At the ML-HSE06 with spin-orbit coupling where it matters, averaged at 300 K, over all directions level, K3LiSi4 (C2/m) shows a mean hole mass in HSE06 of 1.18 mₑ. At the ML-r2SCAN+rVV10, without spin-orbit coupling, averaged at 300 K, over all directions level, BiYS3 (Pnma) shows a mean hole mass of 1.22 mₑ. At the ML-r2SCAN, averaged at 300 K, over all directions level, monoclinic Zn₂Au₂O₃ (C2/c) shows a mean hole mass of 0.79 mₑ. At the ML-r2SCAN+U level, triclinic La₅FeMo₄O₁₅ (P1) shows a hole mass of 6.2 m_e. According to ML-r2SCAN+rVV10, Ge10H13N9O2 (P-1) has a hole mass of 4.3 m_e. According to ML-DFT-r2SCAN, tetragonal K₂Cu₂O(SO₄)₂ (P4₂) has a hole mass of 12.5 m_e. At the ML-r2SCAN+rVV10, without spin-orbit coupling, averaged at 300 K, over all directions level, tetragonal Cu₂GaBS₄ (I4̄2m) shows a mean hole mass of 0.87 mₑ. According to ML-r2SCAN+rVV10, triclinic (OF₂)(PF₅) (P1) has a hole mass of 29.3 m_e. According to ML-r2SCAN+rVV10, monoclinic Li₅YAlSiTe₇ (P2₁) has a hole mass of 2.25 m_e. According to an ML model of a calculation of effective masses (r2SCAN on HSE06's structure, without spin-orbit coupling), orthorhombic Li₂GaSiO₃N (Ama2) has a mean hole mass of 3.6 mₑ. According to ML-r2SCAN+rVV10, monoclinic K₆Rb₃La₃PI₂₁ (Cm) has a hole mass of 4.6 m_e. At the ML-DFT-r2SCAN level, Rb3GdBeAs2O9 (Cc) shows a hole mass of 13.0 m_e. At the ML model of a calculation of effective masses (r2SCAN on HSE06's structure, without spin-orbit coupling) level, trigonal Sr₂H₂S (P3̄m1) shows a mean hole mass of 0.63 mₑ. According to ML-DFT-r2SCAN, monoclinic AmSiB₄O₁₀ (C2/c) has a hole mass of 9.2 m_e. At the ML-r2SCAN+U level, monoclinic MnTcNiCl₂O₉ (C2/c) shows a hole mass of 9.3 m_e. According to ML-r2SCAN+rVV10, Li4I3Cl (P1) has a hole mass of 2.15 m_e. According to ML-r2SCAN+rVV10, monoclinic C₇H₁₃NO₄ (Pc) has a hole mass of 8.1 m_e. According to ML-r2SCAN+U, MnTi(SO4)3 (R3c) has a hole mass of 14.4 m_e. At the ML-DFT-r2SCAN level, trigonal CaCl₂F₁₂ (P3̄) shows a hole mass of 13.9 m_e. At the ML-r2SCAN+U level, tetragonal Rb₂NiF₅ (P4/mmm) shows a hole mass of 2.38 m_e. According to ML-r2SCAN+U, monoclinic Fe₃O₂Br₄ (C2) has a hole mass of 7.9 m_e. At the ML-r2SCAN+rVV10 level, Ba6RhAs2I3 (C2/m) shows a hole mass of 6.8 m_e. At the ML-DFT-r2SCAN level, orthorhombic Sm₂MgO₄ (Pbam) shows a hole mass of 2.30 m_e. According to ML-DFT-r2SCAN, monoclinic SrRh₂(SeO₃)₄ (P2/m) has a hole mass of 4.1 m_e.